These calculated values have been blurred a little, so none is exact

Calculations on a complex of lanthanum substituting for aluminum and substitutional yttrium on the aluminum sublattice in alpha-Al2O3 in R-3c with approximate HSE06 yield an energy gain upon La_Al(0) + Y_Al(0) + e⁻ → La_Al–Y_Al(-1) of 0.2 eV.
With approximate HSE06, we obtain for La on Hf's site next to La on Hf's site in polar orthorhombic HfO2 a stabilization energy of the pair in La_Hf(-1) + La_Hf(-1) → La_Hf–La_Hf(-2) of -0.01 eV.
Calculations on the 1NN complex of Au substituting for Si with P at a site normally held by Si in Si-I with approximate HSE06 yield a binding energy of the complex formed via Au_Si(0) + P_Si(+1) → Au_Si–P_Si(+1) of 0.69 eV.
With approximate HSE06, we obtain for N at a C site next to S at a C site in 4H-SiC a neutral-state association energy of -0.19 eV.
Calculations on the Ti-on-Hf substitution immediately neighbouring C substituting for O in HfZrO4 in Pc (an ordered alloy) with approximate HSE06 yield a charge-neutral pair binding energy of 1.33 eV.
With approximate HSE06, we obtain for N on S's site next to a vacancy of W in bulk 2H-WS2 a binding energy when E_F lies at the valence band's top of 0.14 eV.
Calculations on substitutional Ga on the Si sublattice beside C substituting for O in α-quartz SiO2 with approximate HSE06 (remark: C_O–Ga_Si(+3) can rearrange into a lower defect; C_O–Ga_Si(+3) may not be converged; C_O–Ga_Si can rearrange into a lower defect; the host may rearrange around C_O–Ga_Si(+3)) yield a binding energy of the complex formed via C_O(+2) + Ga_Si(+1) → C_O–Ga_Si(+3) of 6.02 eV.
With approximate HSE06, we obtain for the Al_Ge-Al_Ge pair in rutile GeO2 a binding energy for E_F pinned at the valence band's top of -0.02 eV.
With approximate HSE06, we obtain for a La_Ca substitution next to a Na_Ca substitution in CaF2 in Fm-3m an energy released by the reaction La_Ca(0) + Na_Ca(-1) → La_Ca–Na_Ca(-1) of 0.11 eV.